monoclinic Th6Te3SeS2 (space group C2/m) by ML-r²SCAN+rVV10 -> ε″ (interband, 1 eV) 33
SrMg2Sn4 (space group C2/c) by ML-DFT (r2SCAN) -> ε″ (interband, 1 eV) 34